{"formula": "Ti9TlN5", "sg": "P-6m2", "case": "(10-10) surface", "xc": "ML-DFT-r2SCAN", "specific surface energy [J m-2]": 2.03}
{"formula": "La3B12N2", "sg": "I4/mmm, tetragonal", "case": "(001)-oriented surface", "xc": "ML-DFT-r2SCAN", "work function Φ [eV]": 3.02}
{"formula": "double-layer AcTe2Se", "xc": "ML-r²SCAN+rVV10", "remark": "this method failed a lab check", "W_sep [J m-2]": 0.361}
{"formula": "Ba2Er6CP6", "sg": "Fm-3m, cubic", "xc": "ML-DFT-r2SCAN", "bulk modulus B0 [GPa]": 71}
{"formula": "SrCu2Sb2", "sg": "P4/nmm, tetragonal", "xc": "ML-r²SCAN+rVV10, quasi-harmonic to first order", "average linear CTE at 300 K (r2SCAN) [ppm/°C]": 17.2}
{"formula": "copper(I) tetrathiomolybdate", "sg": "P-42m, tetragonal", "case": "Ni_Cu, growth conditions giving the lowest defect formation energy", "xc": "ML-r²SCAN+rVV10 with HSE06 band edges", "remark": "further charges may be stable", "formation energy ΔEf with the Fermi level at the center of the bandgap [eV]": 0.72}
{"formula": "EuCuGe", "sg": "P63/mmc, hexagonal", "case": "(0001)-oriented surface", "xc": "ML-DFT-r2SCAN", "work function Φ [eV]": 2.03}
{"formula": "Fe7Mg12", "sg": "P-1, triclinic", "case": "(01-1)-oriented surface", "xc": "ML-DFT-PBEsol", "specific surface energy [J m-2]": 1.20}
{"formula": "MgS/Si interface, coherently strained to (001)-oriented Si", "xc": "ML-HSE06 + spin-orbit coupling", "remark": "this method failed a lab check", "conduction-band offset (Si minus MgS) [eV]": -0.58}
{"formula": "YBiAlTe3", "sg": "P-3m1", "case": "interstitial Bi, in the growth that favours it most", "xc": "ML-r²SCAN+rVV10 with HSE06 band edges", "remark": "further charges may be stable", "formation energy ΔEf with the Fermi level at the center of the bandgap [eV]": 1.40}
{"formula": "La2YZrPt2", "sg": "Ibam, orthorhombic", "xc": "ML-DFT-r2SCAN", "plasma energy ħω_p [eV]": 3.38}
{"formula": "AcHICl", "sg": "R3m, rhombohedral", "xc": "ML-r²SCAN+rVV10", "effective mass (holes) [m0]": 2.27}
{"formula": "Mg5BiSb2", "sg": "Immm", "xc": "ML-r²SCAN+rVV10", "ΔHf [eV/atom]": -0.30}
{"formula": "BaY2Ge3O10", "sg": "Cmcm, orthorhombic", "xc": "ML-DFT-r2SCAN", "elastic shear modulus [GPa]": 56}
{"formula": "Ba5Cu10Ni3Pt2", "sg": "P42/mcm, tetragonal", "xc": "ML-DFT-r2SCAN", "elastic shear modulus [GPa]": 23.4}
{"formula": "MnHf(SO4)3", "sg": "R3c, rhombohedral", "xc": "ML-DFT-HSE06", "high-frequency dielectric constant": 2.44}